Estimates, from a fitted model

Columns: ML-estimated band gap E_g [eV]; ML-estimated formation enthalpy [eV/atom]; ML-estimated bulk modulus [gigapascals]; ML-estimated average atomic volume [Å³ per atom]; ML-estimated shear modulus [GPa]
In0.91Ga0.09CuS2 [I-42d], 1.54 -0.62 69 21.0 26.7
Ag5AlSe4, 1.27 -0.36 48.9 22.2 13.9
Rb2GeCdS4 [I-4], 3.19 -1.05 24.4 27.6 11.8
CrGeSe3, 0.99 -0.54 41.0 22.2 21.8
BaLa2Ti5O14, 3.33 -3.49 135 12.27 72
CaSe0.04S0.96, 4.43 -2.48 63 23.2 42.5
cesium hexabromoselenate (Cs2SeBr6), 2.19 -1.08 14.1 34.1 7.1
Sb4(TeS)3, 0.74 -0.21 32.9 28.3 15.9
K0.6Na2.4BiO4 [P2/c], 2.59 -1.55 60 14.06 32.4
IrBr2.94F0.06, 1.77 -0.43 23.4 26.1 12.2
Nd2.25La0.75LuSe6, 1.35 -2.13 69 26.2 31.1
RbLiZnS2, 3.76 -1.35 36.9 21.8 22.1
CeGa4TlS8, 2.58 -1.16 41.6 23.3 21.0
SrSe0.2S0.8O4, 6.48 -2.39 64 13.24 26.1
SrCeCuS3 [Cmcm], 1.91 -1.95 58 22.8 30.3
Si2.96Ge0.04N4, 5.25 -1.22 254 10.52 134
Ba0.94Eu0.06AgSb, 0.72 -0.83 42.4 30.9 27.1
Hg0.78Cd0.22Se, 0.48 -0.31 53 28.4 15.2
FeH24Ti1.2C0.8S2N6O14, 2.81 -0.94 24.8 8.94 12.2
MgFeO2, 2.69 -2.29 153 9.91 78
Cd0.3Be2.7Sb2, 0.53 -0.02 63 18.58 32.2
Ce3Bi2.32Sb1.68Pt3 [I-43d], 0.11 -1.07 94 25.1 38.6
Zn0.95Hg0.05Cr2S4, 1.67 -0.96 96 17.89 40.6
ZnHg3(SF2)2, 2.63 -1.39 49.1 17.79 18.2
SrCdGeSe4, 2.45 -1.02 35.2 27.6 17.7
RhO3, 1.11 -0.54 100 11.03 64
Nd3In2Te4S2, 0.97 -1.41 41.4 30.1 21.4
Na2HfMo3O12, 3.64 -2.37 71 13.13 29.0
AuBi2O6, 1.44 -0.72 105 13.91 42.3
CsInSiS4, 3.52 -1.09 20.4 28.4 11.1
LiAlClO2, 5.79 -2.62 51 14.03 30.6
Ca5In2S8, 2.96 -1.83 52 23.4 25.9